Properties predicted by machine learning.

compound  symmetry  case  theory  γ_surf [J/m²]
monoclinic Sc5SnTe5  C2/m  (101) slab  ML-r2SCAN  0.46
monoclinic Sc2GeS5  C2/m  (13-3) slab  ML-r2SCAN  0.34
cubic Fe6Sn23  Fm-3m  (111) slab  ML-r2SCAN  0.43
rhombohedral La3AsSe3  R3c  (01-12) slab  ML-r2SCAN  0.78
Rb5KTi2O7  P21  (100) surface  ML-r2SCAN  0.34
hexagonal BaSr2Tl6O12  P-6  (11-20) slab  ML-r2SCAN  0.77
Ba4H6O  P63mc  (21-30) surface  ML-r2SCAN  0.42
rhombohedral Cs2H4C  R3m  (11-20) slab  ML-r2SCAN+rVV10  0.19